At the ML-r²SCAN+rVV10 level, fcc Al(111) deposited on cubic LaSe(100) shows a ΔΦ (Al relative to LaSe) of 1.86 eV.
According to ML-r²SCAN+rVV10, fcc Pt(111) deposited on orthorhombic PtSi(011) has a ΔΦ (Pt relative to PtSi) of 0.82 eV.
At the ML-r²SCAN+rVV10 level, hexagonal WC(101̄0) deposited on cubic AuZn(110) shows a ΔΦ (WC relative to AuZn) of 0.58 eV.
At the ML-r²SCAN+rVV10 level, bcc Na(110) deposited on hexagonal SrAg₅(0001) shows a ΔΦ (Na relative to SrAg₅) of -1.29 eV.
According to ML-r²SCAN+rVV10, orthorhombic BiTi₈O₇(010) deposited on cubic La(111) has a ΔΦ (BiTi₈O₇ relative to La) of 0.07 eV.
According to ML-r²SCAN+rVV10, cubic HoTe(100) deposited on monoclinic Ta₂Te₃(201̄) has a ΔΦ (HoTe relative to Ta₂Te₃) of -1.49 eV.
At the ML-r²SCAN+rVV10 level, hexagonal TiSe(101̄0) deposited on cubic ScPt(110) shows a ΔΦ (TiSe relative to ScPt) of 0.30 eV.
At the ML-r²SCAN+rVV10 level, fcc Ni(111) deposited on C15 YNi₂(111) shows a ΔΦ (Ni relative to YNi₂) of 1.33 eV.
At the ML-r²SCAN+rVV10 level, body-centered tetragonal In(001) deposited on B20 PdGa(110) shows a ΔΦ (In relative to PdGa) of -0.61 eV.
According to ML-r²SCAN+rVV10, bcc Li(100) deposited on L12 CuAu₃(110) has a ΔΦ (Li relative to CuAu₃) of -1.93 eV.
According to ML-r²SCAN+rVV10, P63/m Nb3S4(10-10) on P63/mmc Ru(10-10) has a ΔΦ (Nb₃S₄ relative to Ru) of -1.12 eV.
According to ML-r²SCAN+rVV10, P63/mmc Mg(0001) on Pnnm PtGe2(010) has a ΔΦ (Mg relative to PtGe₂) of -0.83 eV.
According to ML-r²SCAN+rVV10, L10 MnPt(110) deposited on hcp Lu(0001), fit 2 has a ΔΦ (MnPt relative to Lu) of 1.03 eV.
According to ML-r²SCAN+rVV10, perovskite Ti₃AlC(100) deposited on hexagonal NdGa₂(101̄1) has a ΔΦ (Ti₃AlC relative to NdGa₂) of 0.43 eV.
At the ML-r²SCAN+rVV10 level, hexagonal PtSn(101̄0) deposited on η′-Cu₆Sn₅(001) shows a ΔΦ (PtSn relative to Cu₆Sn₅) of 0.02 eV.
According to ML-r²SCAN+rVV10, orthorhombic Ag₃Sn(100) deposited on orthorhombic YGe(010) has a ΔΦ (Ag₃Sn relative to YGe) of 1.87 eV.
According to ML-r²SCAN+rVV10, cubic LaMg₂(111) deposited on rhombohedral LaCuO₃(101̄4) has a ΔΦ (LaMg₂ relative to LaCuO₃) of -2.70 eV.
At the ML-r²SCAN+rVV10 level, hexagonal Ti(0001) deposited on orthorhombic NiSi(011) shows a ΔΦ (Ti relative to NiSi) of -0.07 eV.
According to ML-r²SCAN+rVV10, CsCl-type PrCd(111) deposited on rock-salt PaAs(100) has a ΔΦ (PrCd relative to PaAs) of -0.39 eV.
At the ML-r²SCAN+rVV10 level, I4/m Nb5Te4(110) on I4/mmm WSi2(001) shows a ΔΦ (Nb₅Te₄ relative to WSi₂) of -0.65 eV.
According to ML-r²SCAN+rVV10, orthorhombic RuB₂(100) deposited on hexagonal Ru(0001) has a ΔΦ (RuB₂ relative to Ru) of 0.04 eV.
According to ML-r²SCAN+rVV10, body-centered tetragonal In(101) deposited on tetragonal CoPt(001) has a ΔΦ (In relative to CoPt) of -0.97 eV.
According to ML-r²SCAN+rVV10, F-43m NiMnSb(100) on Fm-3m ThGe(100) has a ΔΦ (NiMnSb relative to ThGe) of 0.10 eV.
According to ML-r²SCAN+rVV10, bcc Na(110) deposited on cubic VN(100) has a ΔΦ (Na relative to VN) of -0.82 eV.
According to ML-r²SCAN+rVV10, trigonal PtSe₂(0001) deposited on fcc Ag(111) has a ΔΦ (PtSe₂ relative to Ag) of 0.43 eV.
At the ML-r²SCAN+rVV10 level, Fm-3m Co2MnSi(111) on Pm-3m Ni3Ge(110), fit 3 shows a ΔΦ (Co₂MnSi relative to Ni₃Ge) of -0.37 eV.
At the ML-r²SCAN+rVV10 level, Fm-3m Cu(111) on Fm-3m VH2(111) shows a ΔΦ (Cu relative to VH₂) of 0.40 eV.
At the ML-r²SCAN+rVV10 level, fcc Ag(100) deposited on L12 Ni₃Si(100), fit 4 shows a ΔΦ (Ag relative to Ni₃Si) of -0.76 eV.
According to ML-r²SCAN+rVV10, Pbcn Mo2C(010) on Pnnm Pd2B(101) has a ΔΦ (Mo₂C relative to Pd₂B) of -0.73 eV.
At the ML-r²SCAN+rVV10 level, Pm-3m LiTl(100) on I41md NbP(001) shows a ΔΦ (LiTl relative to NbP) of -0.69 eV.
At the ML-r²SCAN+rVV10 level, tetragonal TiAl₃(112) deposited on orthorhombic Co₂Si(001) shows a ΔΦ (TiAl₃ relative to Co₂Si) of -0.52 eV.
According to ML-r²SCAN+rVV10, bcc Li(110) deposited on fcc Al(100) has a ΔΦ (Li relative to Al) of -1.06 eV.